All values below are estimates from a machine-learned model of what the named method would give, not calculations or measurements. Some random noise has been added.

Checked the surrogate r2SCAN dopant segregation energy (best interface site relative to the semiconductor interior, negative if the interface is preferred) for Ga occupying one Si site at the plane of contact between Pb (fcc) and Si(110) (remark: an idealized interface) and got -0.70 eV.
Applied to Bi substituting for O immediately neighbouring Sb on the O sublattice in monoclinic ZrO2, surrogate HSE06 gives the binding energy (cost of moving the two defects far apart, all species neutral) as about 1.3 eV.
The entry for the Er/SiGe(001) interface with an interstitial Na atom (remark: an idealized interface) records the surrogate r2SCAN segregation energy (minimum dopant energy over interface sites minus its energy within the semiconductor) as -1.6 eV.
Applied to an interface holding B at 7.9 atoms per nm² between Sn(100) and fluorite-type CaF2(111) (remark: this method failed a lab check: a work of adhesion's change between two substrates), surrogate r2SCAN+rVV10 gives the relaxed work of separation (cost per unit area of detaching the film, with the impurity on the more favourable face) as 0.42 J/m².
Entry for SiGe, ordered as zinc blende (the real alloy is random) containing the Fe-on-Ge substitution and substitutional vanadium on the Si site as nearest neighbours: surrogate HSE06 pair binding energy (neutral charge states, negative if unbound) = about 2.30 eV.
